ML-r2SCAN predicts that tetragonal Cu<sub>4</sub>O<sub>5</sub>W [P4<sub>2</sub>/mnm, No. 136] has a shear elastic modulus of 19.4 GPa.
ML-r2SCAN predicts that Cd2RhO5 [P21/c] has a shear elastic modulus of 38.5 GPa.
ML-r2SCAN predicts that La2LuTiO5 [Cmcm] has a shear elastic modulus of 70 GPa.
ML-r2SCAN+rVV10 predicts that orthorhombic AsS<sub>3</sub>Sb [Pnma, No. 62] has a shear elastic modulus of 16.0 GPa.
ML-r2SCAN gives tetragonal LiO<sub>5</sub>Pd<sub>4</sub> [P4<sub>2</sub>/mmc, No. 131] a shear elastic modulus of 37.0 GPa.
ML-LDA gives hexagonal Al<sub>7</sub>Au<sub>3</sub>Bi [P-6m2, No. 187] a shear elastic modulus of 34.3 GPa.
ML-r2SCAN+rVV10 gives rhombohedral MoS<sub>16</sub>W<sub>7</sub> [R3m, No. 160] a shear elastic modulus of 42.8 GPa.
ML-r2SCAN+rVV10 predicts that LiBaYSe3 [Fdd2] has a shear elastic modulus of 26.4 GPa.
ML-r2SCAN+D4 gives orthorhombic C<sub>17</sub>H<sub>16</sub>N<sub>2</sub>S<sub>3</sub> [Imma, No. 74] a shear elastic modulus of 4.86 GPa.
ML-r2SCAN gives hexagonal LiO<sub>2</sub>Ti<sub>3</sub> [P6<sub>3</sub>/mmc, No. 194] a shear elastic modulus of 80 GPa.
ML-r2SCAN gives orthorhombic Cu<sub>20</sub>DyLi<sub>3</sub>Rh<sub>24</sub> [Cmmm, No. 65] a shear elastic modulus of 70 GPa.
ML-r2SCAN predicts that cubic AsGeLiNi [F-43m, No. 216] has a shear elastic modulus of 24.2 GPa.